Machine-learning estimates, not calculations

formula	functional	remark	work of separation [J m⁻²]
hexagonal MoN (10-10)/orthorhombic PtGe2 (110) interface	ML-predicted r2SCAN+rVV10	-	1.9
orthorhombic Fe3C (010)/orthorhombic AlGaN2 (010) [wurtzite (10-10)] interface	ML-predicted r2SCAN+rVV10	this method failed a lab check: work of separation	2.8
NaCl-type HoAs (100)/cubic Ir3Ge7 (100) interface	ML-predicted r2SCAN+rVV10	-	1.5
film of W (110) on Pb-terminated PbTiO3 (100)	ML-predicted r2SCAN+rVV10	this method failed a lab check: a work of adhesion's change between two substrates	1.3
film of Pb (111) on ZnF2 (100)	ML-predicted r2SCAN+rVV10	this method has passed no lab check, and failed one on pairs that react	0.4
hcp Os (10-10)/rhombohedral InBO3 (10-11) interface	ML-predicted r2SCAN+rVV10	this method failed a lab check: work of separation	1.5
P21/c MoO2(10-1) on R-3m KLaTe2(0001)	ML-predicted r2SCAN+rVV10	this method failed a lab check: work of separation	0.5
cubic Ir (100)/orthorhombic Nb3B4 (001) interface	ML-predicted r2SCAN+rVV10	-	5.8
tetragonal ZrH2 (112)/trigonal Co2AlSi2 (0001) interface	ML-predicted r2SCAN+rVV10	-	2.7
tetragonal TiAl (001)/orthorhombic Sr2Nb2O7 (010) interface	ML-predicted r2SCAN+rVV10	this method failed a lab check: work of separation	2.5
tetragonal CoGa3 (111)/cubic PbSe (111) interface	ML-predicted r2SCAN+rVV10	this method failed a lab check: work of separation	0.9
cubic Yb (100)/orthorhombic CrB (111) interface	ML-predicted r2SCAN+rVV10	-	2.6
cubic CaS (100)/orthorhombic Sr3Sn2O7 (100) interface	ML-predicted r2SCAN+rVV10	-	1.5
film of Cu3Au (111) on Sr-terminated SrZrO3 (101)	ML-predicted r2SCAN+rVV10	this method failed a lab check: a work of adhesion's change between two substrates	1.3
F-43m YNiBi(100) on F-43m ScPtSb(100)	ML-predicted r2SCAN+rVV10	-	2.2
cubic TiC (100)/cubic LaRu2 (100) interface	ML-predicted r2SCAN+rVV10	-	2.7
fcc Pb (111)/trigonal Te (10-10) interface	ML-predicted r2SCAN+rVV10	this method failed a lab check: work of separation	0.5
cubic ZrN (100)/orthorhombic AuSn4 (010) interface	ML-predicted r2SCAN+rVV10	-	1.4
orthorhombic FeAl6 (100)/fcc Pb (110) interface	ML-predicted r2SCAN+rVV10	-	1.2
rutile IrO2 (110)/cubic CdSe (110) interface	ML-predicted r2SCAN+rVV10	this method failed a lab check: work of separation	1
Pd(001) on B-ended ScB2(11−21) (aluminium diboride structure)	ML-predicted r2SCAN+rVV10	this method has passed no lab check, and failed one on pairs that react	4.3
film of Rh (001) on C-terminated Ti3AlC (111)	ML-predicted r2SCAN+rVV10	this method has passed no lab check, and failed one on pairs that react	5.7
α-Ta (111)/hexagonal PdTe (10-11) interface	ML-predicted r2SCAN+rVV10	-	3.6
tetragonal Sn (101)/tetragonal HfH2 (101) interface	ML-predicted r2SCAN+rVV10	-	1.8